Estimates from a network trained on simulations for possibly hypothetical materials.

With ML-r²SCAN+rVV10 with HSE06 band edges, we obtain for ML MoSe2 on a Rh(111) electrode (remark: this method failed a lab check) a φBn of 0.92 eV.

Calculations on a Li2Rh3Al5(10-11) slab (space group R-3m) with ML-r2SCAN yield a r²SCAN adsorption energy of CH3 of 0.36 eV.

With ML-r²SCAN+rVV10, we obtain for ML GaS on an Y(0001) electrode an unrelaxed work of separation W_sep of 5.50 J/m2.

Calculations on MgHfCl6 (space group P-31c) with ML-r²SCAN+rVV10 yield a mh* of 3.9 mₑ.

With ML-r2SCAN, we obtain for SrSiGeIr6Os (space group Cm) a predicted energy band gap of 0.00 eV.

Calculations on Mg at the Tb position (Mg_Tb) in TbPO4 (space group I41/amd) with ML-r²SCAN with HSE06 band edges (remark: further charges may be stable; 4f levels left out) yield a (0/-1) level relative to the valence band maximum of 1.26 eV.

With ML-HSE06, we obtain for NaV2SbO8 (space group C2/m) an electronic contribution to the dielectric constant of 3.27.

With ML-r²SCAN+rVV10, we obtain for FeAl3Si2(001) deposited on CaGeN2(110) (remark: this method failed a lab check) an ideal work of separation (W_sep) of 2.66 J/m2.

Calculations on Ti2B9 (space group C2/m) with ML-r2SCAN yield a ΔEf of -0.42 eV/atom.

Calculations on Zn on the Ca site (Zn_Ca) in Zn3CaO4 (space group Pmn21) (under the most favorable growth conditions for the defect) with ML-r²SCAN with HSE06 band edges (remark: further charges may be stable) yield an energy of defect formation with the Fermi level at the gap centre of -0.15 eV.

Calculations on a F vacancy defect (Vac_F) in Sb3O4F (space group P21/c) with ML-r²SCAN with HSE06 band edges (remark: further charges may be stable) yield a (+1/0) level relative to the valence band maximum of 2.65 eV.

Calculations on a neutral Sr vacancy defect (Vac_Sr) in BaSrCu2S3 (space group P21/m) (Sr-rich chemical potentials) with ML-r2SCAN yield a defect formation enthalpy ΔHf of 5.04 eV.

With ML-r²SCAN+rVV10, we obtain for LaPO4(010) (monazite type) covered by Tl(0001) (remark: this method failed a lab check) a separation work of 0.36 J/m2.

Calculations on an In2MgO6(201) slab (space group P42/mnm) (from the bulk band edges) with ML-r2SCAN yield a valence band maximum below the vacuum level of 6.26 eV.

With an ML model of a learned potential, we obtain for Ge7Si11S82 glass (at.%) a volumetric mass density of 1.92 g/cc.

Calculations on Mg solute in Cu at 600 K with ML-r2SCAN yield a free energy of solute segregation to grain boundaries of -0.46 eV.